Estimates, from a fitted model

For each compound: ML-estimated bandgap [eV]; ML-estimated thermal conductivity [W/(m K)]; ML-estimated rigidity modulus [gigapascals]
Ni2W3O8: 1.9, 6.0, 66
K4Sn4PBr6F11: 3.8, 0.50, 7.7
Ag2HfF2(SeO3)2: 3.2, 0.69, 21
RbDy0.5Tb1.5CuSe4: 1.6, 1.1, 25
VClO4: 2.8, 2.4, 14
Fe1.6Co0.4NiO4: 1.8, 6.2, 66
Na2Mn(SnSe3)2 [Fdd2]: 1.7, 0.9, 10
Zn0.91Co0.09S: 3.1, 5.0, 32
Sr1.84Ba0.16FeWO6: 1.3, 2.1, 52
Al0.342Ga0.658P: 2.4, 29, 52
Tl2Ge(AsS3)2: 2.0, 0.67, 12
NaEuTe2: 1.1, 1.6, 14
Nb0.95V0.05SbO4: 2.8, 1.5, 42
Al2Se6Zn3: 3.2, 3.1, 25
Cu2Nb4O11: 1.9, 2.3, 47
CsPbI2.11Br0.89: 2.0, 0.24, 6.9
Cs2PbIBr5: 2.1, 0.27, 6.0
CCdCsFO3: 5.0, 1.5, 22
Li1.95Na0.05O: 7.0, 10, 65
La0.25Bi0.75SeI: 1.2, 0.46, 12
AlCuBO3F2: 3.6, 5.4, 64
Cu10Zn2As4Se13: 1.1, 1.0, 23
Dy3Al0.5SiO4.9S2.1: 3.7, 2.1, 63
GaSb0.03N0.97: 2.6, 53, 110